Q: What does ML-r2SCAN give for Rb2CoBi2Cl2O14 (space group C2) (at 300 K)?
A: The lattice component of thermal diffusivity is 0.40 mm²/s.

Q: What does ML-r2SCAN give for CaCuF4 (space group P21/c) (300 K)?
A: The lattice component of thermal diffusivity is 0.85 mm²/s.

Task: estimate the ML-r²SCAN+rVV10 result for MgHgCd2S4 (space group I-42m) (300 K).
Answer: lattice component of thermal diffusivity 1.29 mm²/s

Q: What does ML-r2SCAN give for Ba2Ge13P14N10 (space group F222) (300 K)?
A: The lattice component of thermal diffusivity is 2.57 mm²/s.

Task: estimate the ML-r2SCAN result for MgTeO4 (space group Pnma) (300 K).
Answer: lattice component of thermal diffusivity 2.38 mm²/s

Task: estimate the ML-r2SCAN result for Na4SiO4 (space group P-1) (300 K).
Answer: lattice component of thermal diffusivity 1.17 mm²/s

Q: What does ML-r2SCAN give for Cr2Te2Pb5Se4S2 (space group P4/m) (300 K)?
A: The lattice component of thermal diffusivity is 0.51 mm²/s.

Task: estimate the ML-r²SCAN+U result for MnSc2TeO8 (space group Cmmm) (300 K).
Answer: lattice component of thermal diffusivity 8.2 mm²/s